ML estimates for possibly hypothetical materials (not calculations).

Ba(110) bonded to YF3(001) by ML-r2SCAN+rVV10 (remark: this method failed a lab check) → ideal work of separation (W_sep) 0.82 J/m2
Na(110) on MoB2(01−12) (rhombohedral MoB2 structure) by ML-r2SCAN+rVV10 (remark: this method failed a lab check) → ideal work of separation (W_sep) 1.61 J/m2
Au(111) bonded to Nb-terminated NbB2(0001) by ML-r2SCAN+rVV10 (remark: this method failed a lab check) → ideal work of separation (W_sep) 4.11 J/m2
CuAu(101) bonded to NiGe(011) by ML-r2SCAN+rVV10 (remark: this method failed a lab check) → ideal work of separation (W_sep) 2.21 J/m2
TiAl(101) bonded to TaSi2(11−21) by ML-r2SCAN+rVV10 (remark: this method failed a lab check) → ideal work of separation (W_sep) 3.62 J/m2
Ir(111) bonded to TaSi2(11−21) by ML-r2SCAN+rVV10 (remark: this method failed a lab check) → ideal work of separation (W_sep) 4.99 J/m2
Cu3Au(111) bonded to TaN-terminated Ta2N(11−21) by ML-r2SCAN+rVV10 (remark: this method failed a lab check) → ideal work of separation (W_sep) 3.25 J/m2
CoAl(110) bonded to MgF2(110) by ML-r2SCAN+rVV10 (remark: this method failed a lab check) → ideal work of separation (W_sep) 0.53 J/m2
Ta(110) bonded to Sr2TiO4(001) by ML-r2SCAN+rVV10 (remark: this method failed a lab check) → ideal work of separation (W_sep) 1.55 J/m2
Al3Sc(111) bonded to WB(110) by ML-r2SCAN+rVV10 (remark: this method failed a lab check) → ideal work of separation (W_sep) 3.03 J/m2
NiAl(110) on Mo2N(001) (anti-anatase structure) by ML-r2SCAN+rVV10 (remark: this method failed a lab check) → ideal work of separation (W_sep) 3.04 J/m2
In(101) on YAlO3(010) (orthorhombic perovskite structure) by ML-r2SCAN+rVV10 (remark: this method failed a lab check) → ideal work of separation (W_sep) 1.44 J/m2